CdTi4(AsO4)6 (R-3) by ML-DD-r2SCANH with spin-orbit coupling -> DD-r²SCANH Eg(min. direct) − Eg(fundamental) 0.009 eV
NaBaTiNbO6 (R3m) by ML-DD-r2SCANH with spin-orbit coupling -> DD-r²SCANH Eg(min. direct) − Eg(fundamental) 0.012 eV
Cd11Al14O32 (C2) by ML-DD-r2SCANH -> DD-r²SCANH Eg(min. direct) − Eg(fundamental) 0.014 eV
Y4H3Cl3F6 (P1) by ML-DD-r2SCANH -> DD-r²SCANH Eg(min. direct) − Eg(fundamental) 0.033 eV
Sc2Ge2O7 (P4_32_12) by ML-DD-r2SCANH -> DD-r²SCANH Eg(min. direct) − Eg(fundamental) 0.017 eV
Zr5C4N12 (C2) by ML-DD-r2SCANH with spin-orbit coupling -> DD-r²SCANH Eg(min. direct) − Eg(fundamental) 0.135 eV
Fe2H3F3 (P1) by ML-DD-r2SCANH -> DD-r²SCANH Eg(min. direct) − Eg(fundamental) 0.043 eV
Ge10B12C (R-3c) by ML-DD-r2SCANH with spin-orbit coupling -> DD-r²SCANH Eg(min. direct) − Eg(fundamental) 0.102 eV
SbPO4 (C2) by ML-DD-r2SCANH with spin-orbit coupling -> DD-r²SCANH Eg(min. direct) − Eg(fundamental) 0.288 eV
Sc3Al3Ga6PbO19 (P1) by ML-DD-r2SCANH with spin-orbit coupling -> DD-r²SCANH Eg(min. direct) − Eg(fundamental) 0.077 eV
Zn4B6O12S (I-43m) by ML-DD-r2SCANH with spin-orbit coupling -> DD-r²SCANH Eg(min. direct) − Eg(fundamental) 0.020 eV
TeSn4H10 (P21) by ML-DD-r2SCANH with spin-orbit coupling -> DD-r²SCANH Eg(min. direct) − Eg(fundamental) 0.125 eV
CsPWO6 (P1) by ML-DD-r2SCANH with spin-orbit coupling -> DD-r²SCANH Eg(min. direct) − Eg(fundamental) 0.069 eV
Li2InBS4 (I-4) by ML-DD-r2SCANH with spin-orbit coupling -> DD-r²SCANH Eg(min. direct) − Eg(fundamental) 0.061 eV
Zr(CN2)2 (Fddd) by ML-DD-r2SCANH with spin-orbit coupling -> DD-r²SCANH Eg(min. direct) − Eg(fundamental) 0.088 eV
Na3AsSO3 (P2_13) by ML-DD-r2SCANH with spin-orbit coupling -> DD-r²SCANH Eg(min. direct) − Eg(fundamental) 0.010 eV
NaLi2PS4 (I-42m) by ML-DD-r2SCANH with spin-orbit coupling -> DD-r²SCANH Eg(min. direct) − Eg(fundamental) 0.000 eV
Sc2S3 (P-1) by ML-DD-r2SCANH with spin-orbit coupling -> DD-r²SCANH Eg(min. direct) − Eg(fundamental) 0.273 eV
Cd2Ti3O8 (C2/m) by ML-DD-r2SCANH with spin-orbit coupling -> DD-r²SCANH Eg(min. direct) − Eg(fundamental) 0.155 eV
Ba2CaSeO6 (Fm-3m) by ML-DD-r2SCANH with spin-orbit coupling -> DD-r²SCANH Eg(min. direct) − Eg(fundamental) 0.006 eV
Ta3NbSb4O16 (P4mm) by ML-DD-r2SCANH with spin-orbit coupling -> DD-r²SCANH Eg(min. direct) − Eg(fundamental) 0.358 eV
Si(OH)Cl (C2/m) by ML-DD-r2SCANH with spin-orbit coupling -> DD-r²SCANH Eg(min. direct) − Eg(fundamental) 0.039 eV
Ba2RaNbGe2SO12 (Cm) by ML-DD-r2SCANH with spin-orbit coupling -> DD-r²SCANH Eg(min. direct) − Eg(fundamental) 0.057 eV
Pb2ZnGe2O7 (P-42_1m) by ML-DD-r2SCANH with spin-orbit coupling -> DD-r²SCANH Eg(min. direct) − Eg(fundamental) 0.044 eV
ThW2O8 (P-3m1) by ML-DD-r2SCANH with spin-orbit coupling -> DD-r²SCANH Eg(min. direct) − Eg(fundamental) 0.054 eV
CuMg2AlSe4 (Pmn21) by ML-DD-r2SCANH with spin-orbit coupling -> DD-r²SCANH Eg(min. direct) − Eg(fundamental) 0.000 eV
LiIn2AgTe2Se2 (I2_12_12_1) by ML-DD-r2SCANH with spin-orbit coupling -> DD-r²SCANH Eg(min. direct) − Eg(fundamental) 0.000 eV
Mg3Tl2Cd2SeS5 (P1) by ML-DD-r2SCANH with spin-orbit coupling -> DD-r²SCANH Eg(min. direct) − Eg(fundamental) 0.104 eV
BiCo2AlO6 (P1) by ML-DD-r2SCANH with spin-orbit coupling -> DD-r²SCANH Eg(min. direct) − Eg(fundamental) 0.124 eV
TiBC2N5 (P2_1) by ML-DD-r2SCANH with spin-orbit coupling -> DD-r²SCANH Eg(min. direct) − Eg(fundamental) 0.078 eV
LuTaN3 (P2_1/c) by ML-DD-r2SCANH with spin-orbit coupling -> DD-r²SCANH Eg(min. direct) − Eg(fundamental) 0.122 eV
NaLiBeSe2 (I-4m2) by ML-DD-r2SCANH with spin-orbit coupling -> DD-r²SCANH Eg(min. direct) − Eg(fundamental) 0.023 eV